These calculated values have been blurred a little, so none is exact.

Question: For a F–Hf defect pair (F_O–Hf_Al) in corundum (alumina) (remark: some electrons of F_O–Hf_Al(-3) may be the host's own; some electrons of F_O–Hf_Al(-4) may be the host's own), what is the transition level (4−/3−) above Ev in approximate PBE0? Answer: about 7.92 eV.
What does approximate r2SCAN+rVV10 with HSE06 band edges give for the valence-band offset (Cu2ZnSiTe4 minus RbDyO2) of a Cu2ZnSiTe4 (001) (I-42m)/RbDyO2 (0001) (R-3m) stack (remark: 4f levels left out)? about -0.37 eV.
At the approximate HSE06 hybrid DFT level, the pair binding energy (neutral pair from neutral constituents, positive means attraction) for an Al–C defect pair (Al_Si–C_Si) in beta-silicon nitride is 0.48 eV.
The predicted valence-band offset (Al0.3125Ga0.6875N minus GaN) for Al0.3125Ga0.6875N/GaN on Al0.4375Ga0.5625N(10−10) (remark: this method failed a lab check: barrier for holes), using approximate HSE06+SOC, is -0.31 eV.
Question: For a B–O defect pair (B_Ga–O_As) in zinc-blende gallium arsenide, what is the pair binding energy (Fermi energy at the valence band edge, positive means attraction) in approximate HSE06 hybrid DFT? Answer: about -0.3 eV.
Modelling Hf on La's site next to a vacancy of La in hexagonal La2O3 (P-3m1) with approximate HSE06 hybrid DFT, one finds that the metastable acceptor level (1−/0) below Ec is about 3.14 eV.
In this work, the pair binding energy (neutral pair from neutral constituents, positive means attraction) for a Ge–N defect pair (Ge_Al–N_O) in corundum (alumina) at the approximate HSE06 hybrid DFT level is 4.45 eV.
Approximate r2SCAN (Ansatz, on a learned potential's structure, coarse mesh) E_seg per defect for the Ru grain boundary on (10-14) with interstitial hole 1 occupied by O: -2.26 eV.
As for a C–C defect pair (C_N–C_N) in sinoite (disilicon dinitride oxide), the pair binding energy (C_N⁰ + C_N⁰ -> (C_N–C_N)⁰, positive means attraction) with approximate r2SCAN meta-GGA comes out at about 0.0 eV.
Approximate LDA (Quantum ESPRESSO, on a learned potential's structure) puts the E_seg per defect for a Σ11(113) grain boundary in Ir with N in hole 1, in a 2-fold cell at 0.51 eV.
The bulk-to-site segregation energy for P for Ge in the film (site 3, with 5 Ti and 2 Ge as neighbours) at a contact of amorphous Ti0.50(Si,Ge)0.50 on Si0.5Ge0.5, sample 3, according to approximate HSE06+SOC, is about -1.8 eV.
Within approximate r2SCAN+rVV10 with HSE06 band edges, the valence-band offset (SrGeO3 minus SiO2) for a SrGeO3 (10-1) (C2/c)/SiO2 (110) (I-42d) stack comes to 1.14 eV.
Our approximate HSE06 hybrid DFT estimate of the pair binding energy (Fermi energy at mid-gap, positive means attraction) for a C–Cl defect pair (C_S–Cl_S) in 2H-molybdenum disulfide is about 0.46 eV.
We consider the tin dopant replacing silicon at film site 2, next to 5 Ti and 2 Si atoms, in sample 4 of an amorphous Ti0.50Si0.50 contact to silicon, for which the approximate HSE06+SOC electron SBH shift is -0.02 eV.
Density functional theory with approximate HSE06 hybrid DFT puts the shift of the VBO and CBO (AlAs − GaAs) for Sb_As at the AlAs/GaAs(001) interface (areal density 1.56 × 10¹⁴ cm⁻²) at about 0.0 eV.
